compound & space group & method & absorption coefficient at 589 nm from direct transitions [per μm] \\
\hline
LaNaO4 & #30 & ML-r²SCAN shifted to the HSE06 gap & 0 \\
BaLuMn3Co5O15 & P213 & ML-r²SCAN+U shifted to the HSE06 gap & 0 \\
C14H14BrNO & #2 & ML-r²SCAN+rVV10 shifted to the HSE06 gap & 0 \\
PbNiS2O8 & #12 & ML-r²SCAN+U shifted to the HSE06 gap & 0 \\
V2ZnO2F8 & #2 & ML-r²SCAN+rVV10 shifted to the HSE06 gap & 0 \\
IrLi2Cs2O4 & #12 & ML-r²SCAN shifted to the HSE06 gap & 1 \\
UO3 & #141 & ML-r²SCAN shifted to the HSE06 gap & 0 \\
CrTi2V3P6O24 & #1 & ML-r²SCAN+U shifted to the HSE06 gap & 0 \\
Ir2OF5 & #5 & ML-r²SCAN+U shifted to the HSE06 gap & 32 \\
SnFeCd3Y6Br18 & #6 & ML-r²SCAN+rVV10 shifted to the HSE06 gap & 0 \\
YCaF5 & #14 & ML-r²SCAN shifted to the HSE06 gap & 0 \\
Hg3Cd4O6(OH)Cl & P2/m & ML-r²SCAN+rVV10 shifted to the HSE06 gap & 0 \\
HRbK2OCl2 & #107 & ML-r²SCAN+rVV10 shifted to the HSE06 gap & 0 \\
C24H22FeCl4Y2 & #2 & ML-r²SCAN+rVV10 shifted to the HSE06 gap & 0 \\
Mg4Pu3Sr11Na3O24 & #2 & ML-r²SCAN shifted to the HSE06 gap & 0 \\
AuGaLiF8 & #25 & ML-r²SCAN shifted to the HSE06 gap & 0 \\
CsPO3 & #198 & ML-r²SCAN shifted to the HSE06 gap & 0 \\
NbTaS3 & #182 & ML-r²SCAN shifted to the HSE06 gap & 32 \\
H5C13SN2F & #2 & ML-r²SCAN+rVV10 shifted to the HSE06 gap & 11 \\
Mg3ZnO6H6Cl2 & #166 & ML-r²SCAN shifted to the HSE06 gap & 0 \\
C14H6BiBrN2O4 & #2 & ML-r²SCAN+rVV10 shifted to the HSE06 gap & 0 \\
Ga2MgBr6Cl2 & #12 & ML-r²SCAN+U+rVV10 shifted to the HSE06 gap & 0 \\
ordered Mg0.5Zn0.5Br2 & #110 & ML-r²SCAN shifted to the HSE06 gap & 0 \\
Sr3CaTa6Sb2O24 & P-1 & ML-r²SCAN shifted to the HSE06 gap & 0 \\
CsF & #225 & ML-r²SCAN shifted to the HSE06 gap & 0 \\
CrIn6O12 & #148 & ML-r²SCAN shifted to the HSE06 gap & 10 \\
Tl3PaMg2Se4S2 & #1 & ML-r²SCAN shifted to the HSE06 gap & 0 \\
C12Ca10P4O3 & #2 & ML-r²SCAN+rVV10 shifted to the HSE06 gap & 3 \\
Ta2Br7NO & #193 & ML-r²SCAN+rVV10 shifted to the HSE06 gap & 0 \\
Rh3AgBa2F12 & #12 & ML-r²SCAN+U shifted to the HSE06 gap & 0 \\
C4H10TeS2Br4 & #1 & ML-r²SCAN+rVV10 shifted to the HSE06 gap & 0 \\
BaSi4Ag2S10 & #13 & ML-r²SCAN+rVV10 shifted to the HSE06 gap & 0 \\